Estimates, from a fitted model

For each compound: ML-estimated band gap energy [eV]; ML-estimated Debye temperature θ_D [K]
Ir₀.₂C₀.₈Se₂ 1.76 140
Mn₀.₁₂TePb₀.₈₈ 0.42 160
tetragonal NaAlSO (P4/nmm, #129) 4.61 420
IrI4 1.29 110
ScVCu₂O₆ 2.26 420
Cs₃InLa₂Te₆ 2.10 130
Co2InNb4Se12 0.45 230
CsPrZnSe₃ 2.52 170